Surrogate-model predictions

Formula	System	Method	Remark	Result
zincite (ZnO)	H_i-Li_i	estimated DFT-HSE06	shallow levels aren't counted	(0/2+) transition level below the conduction band 0.01 eV
4H-SiC	Al_Si-Zn_C	ML-predicted DFT-HSE06	shallow levels aren't counted	(1-/0) acceptor level below the conduction band 1.85 eV